ML-r2SCAN meta-GGA gives VCs5O5 (110) (space group C2/m, #12) (from the bulk band edges) an electron affinity of 0.25 eV.
ML-r2SCAN meta-GGA predicts that Ni3MgZr2 (space group P4/mmm, #123) has a 66 component of the elastic stiffness tensor in Voigt notation of 48.2 GPa.
ML-r2SCAN+rVV10 predicts that amorphous Zr47Nb29Ta12Al12 oxide (remark: a learned potential made the glass) has an average cation CN of 6.00.
ML-r2SCAN meta-GGA gives the (010) surface of GaSbP (space group P21/c) an offset of occupied surface levels above the VB edge of 0.165 eV.
ML-r2SCAN meta-GGA gives Pt2NiCo2Nd (space group P-62m, #189) an inverse volume compressibility of 163 GPa.
ML-r2SCAN meta-GGA predicts that RuFe3Mo4 (space group P4/mmm, #123) has a 66 component of the elastic stiffness tensor in Voigt notation of 74.3 GPa.
ML-r2SCAN meta-GGA predicts that Tb4Sr3O9 (space group R32, #155) has an unsigned hydrostatic piezo coefficient d_h of 0.14 pC/N.
ML-r2SCAN+rVV10 gives Cs3Ba2NpSe6 (space group C2/m) a bandgap calculated with spin–orbit coupling (SOC) of 0.59 eV.
ML-r2SCAN meta-GGA gives Cu3Rh2Ni3 (space group Pmmm, #47) an E_coh per atom of 4.51 eV per atom.
ML-HSE06 hybrid DFT gives ZnK3Rb3F8 (space group R-3m, #166) an electronic contribution to the polarizability of 16.7 Å³ per formula unit.
ML-DD-RSH-CAM predicts that interstitial H in TlPt2Se3 (space group P-3m1) (remark: further charges may be stable) has an E_c − ε(+1/0) of 0.40 eV.
ML-r2SCAN+rVV10 gives P4/mmm CuAu(101) on Fm-3m Pd(100) a Φ(film) − Φ(substrate) of -0.11 eV.
ML-r2SCAN meta-GGA gives Ru2LaBa3O9 (space group C2/c, #15) a spin-orbit-corrected formation energy per atom of -2.47 eV per atom.
ML-r2SCAN meta-GGA predicts that a neutral missing Ru atom in Ru5CaAs3 (space group Fm-3m, #225) (at the Ru-rich extreme) has a change in total magnetic moment of -0.01 μB.
ML-r2SCAN meta-GGA gives Pt4Ag4V (space group I4/mmm, #139) a transverse contraction ratio of 0.350.
ML-r2SCAN meta-GGA predicts that cubic ZrOS has an energy separation between the two lowest conduction bands of 0.11 eV.